Estimates, from a fitted model

# ML-estimated Young's modulus [GPa]; ML-estimated Debye temperature [K]; ML-estimated volume per atom [Å³]; ML-estimated formation enthalpy [eV/atom]
IrCoNi 280 380 12.15 -0.02
Nb3O 250 400 14.86 -1.1
GdSn0.81Si1.19 100 270 22.1 -0.61
Sn0.3Hf0.7O 180 320 14.38 -2.7
Al(IrB)2 270 380 10.94 -0.51
NaCoS2O8 79 440 11.93 -1.6
AuPtFe 160 240 14.90 -0.11
Hf0.09Ti0.91 120 350 18.04 -0.04
Ge0.33Fe0.2134O0.0066In0.45 120 280 19.48 -0.08
Ge0.8Co6.02Ag0.3W0.88 240 420 11.76 -0.04
LaY6 56 210 33.6 -0.06
Li3Pd2Si3 120 390 13.87 -0.52
Pb0.85Ag0.15Se 52 160 27.5 -0.44
SbTaMn2O8 220 500 11.06 -2.2
HfNbTaVZrC5 450 600 11.45 -0.8
Ti3Si0.59Ge0.41C2 320 740 12.09 -0.9